Surrogate-model predictions

[surrogate HSE06 hybrid DFT] m-HfO₂, substitutional Ti on the Hf site neighboring a K interstitial (Ti_Hf–Kᵢ): complex binding energy (> 0 is attractive) for Ti_Hf¹⁻ + Kᵢ¹⁺ -> (Ti_Hf-Kᵢ)⁰ = 0.77 eV
[ML-predicted HSE06 hybrid DFT] 2H-WSe₂, substitutional C on the Se site neighboring a Na interstitial (C_Se–Naᵢ): complex binding energy (> 0 is attractive) for Fermi level at the valence band maximum = 0.27 eV
[surrogate HSE06 hybrid DFT] 4H-SiC [P63mc], P on Si's site next to interstitial vanadium (V, which isn't a vacancy): complex binding energy (> 0 is attractive) for neutral defects = 1.15 eV
[ML-predicted HSE06 hybrid DFT] zinc-blende BN, substitutional C on the N site neighboring substitutional Sn on the B site (CN–SnB): complex binding energy (> 0 is attractive) for C_N⁰ + Sn_B¹⁺ -> (C_N-Sn_B)¹⁺ = 0.83 eV
[ML-HSE06 hybrid DFT] wurtzite GaN [No. 186], substitutional Al on the Ga site neighboring a Ga-on-N antisite (AlGa–GaN): complex binding energy (> 0 is attractive) for Al_Ga⁰ + Ga_N⁰ -> (Al_Ga-Ga_N)⁰ = -0.08 eV
[ML-estimated HSE06 hybrid DFT] wurtzite ZnO [No. 186], substitutional Ga on the Zn site neighboring substitutional Mn on the Zn site (GaZn–MnZn): complex binding energy (> 0 is attractive) for Ga_Zn¹⁺ + Mn_Zn⁰ -> (Ga_Zn-Mn_Zn)¹⁺ = 0.06 eV
[ML-predicted HSE06 hybrid DFT] cubic BAs [F-43m], S on As's site next to a vacancy of B: complex binding energy (> 0 is attractive) for S_As¹⁺ + V_B³⁻ -> (S_As-V_B)²⁻ = 2.64 eV
[ML-estimated HSE06 hybrid DFT] β-Ga2O3 [C2/m], F on O's site next to Na on Ga's site: complex binding energy (> 0 is attractive) for F_O¹⁺ + Na_Ga¹⁺ -> (F_O-Na_Ga)²⁺ = 0.52 eV